ML-r2SCAN+rVV10 gives non-crystalline SiCaYON (21.3 at.% Si, 11.1 at.% Ca, 10.2 at.% Y, 34.5 at.% O and 23 at.% N) (remark: a learned potential made the glass) a mass per unit volume of 3.51 g/cm^3.
ML-HSE06 + SOC gives the AlxGa1−xSb (x = 0.375)/Al0.5Ga0.5As0.375Sb0.625 heterojunction on InAs(001) (remark: this method failed a lab check) a valence band offset (Al0.375Ga0.625Sb relative to Al0.5Ga0.5As0.375Sb0.625) of 0.18 eV.
ML-r2SCAN+rVV10 with HSE06 band edges predicts that cubic magnesium aluminate (111)/antifluorite magnesium silicide (110) has a valence band offset (MgAl2O4 relative to Mg2Si) of -4.30 eV.
ML-DFT (r2SCAN) gives the (001) surface of AgIn2SbTe2 (I-4m2) a work function Φ of 4.64 eV.
ML-r2SCAN+D4 predicts that the (0001) surface of Mg3Al2Se6 (R3) has a VBM depth below vacuum of 5.71 eV.
ML-DFT (r2SCAN) predicts that Na2CaV4O12 (P4/nbm) has a low-frequency dielectric constant of 8.2.
ML-r2SCANh gives Zn31NiSe12S4O16 (Pmma) a ΔE_f of -1.20 eV per atom.
ML-DFT (r2SCAN) predicts that a single molybdenum impurity atom in manganese (Mn) (I-43m) has an E_sol relative to the pure solute element of -0.02 eV.
ML-DFT (r2SCAN) gives lanthanum disilicide deposited on SiGe(110) an interfacial energy of 0.72 J/m^2.
ML-DFT (r2SCAN) gives Ni3BGe (P2_1/m) a ΔE_f of -0.21 eV per atom.
ML-DFT-PBEsol predicts that CoIr6B3 (Pmna) has a shear modulus μ of 108 GPa.
ML-DFT (r2SCAN) predicts that LiNi2Zn (I4/mmm) has a ΔE_f of -0.08 eV per atom.